None of the values below was calculated or measured; each is a machine-learned estimate of what the named method would yield. Some random noise has been added.

In this work, the minimum segregation energy (interface minus semiconductor interior, at the most favourable site) for an extra Cl atom between lattice sites at the LaGe (relaxed from COD 7222537)/SiGe (110) interface (remark: an idealized interface) at the estimated r2SCAN meta-GGA level is about -5.2 eV.
When Be at a site normally held by Si at the interface of a-Hf₀.₆Mg₀.₄O₁.₆ on Si (100) (remark: an idealized interface; a learned potential made the glass) is treated with estimated r2SCAN meta-GGA, the segregation energy per atom (most stable interface position minus a position inside the semiconductor) is -0.9 eV.
As for the Al-on-Si substitution at the interface between Er₂Pt (relaxed from COD 1524412) and Si (100) (remark: an idealized interface), the interface segregation energy (lowest-energy interface site minus semiconductor bulk site) with estimated r2SCAN meta-GGA comes out at -1.0 eV.
Note on one vanadium atom in an interstitial position at the interface of Si (100) with an overlayer of Mo₃Ge (remark: an idealized interface): solute segregation energy (energy with the dopant at its preferred interface site less that with it in the semiconductor) with estimated r2SCAN meta-GGA is -2.50 eV.
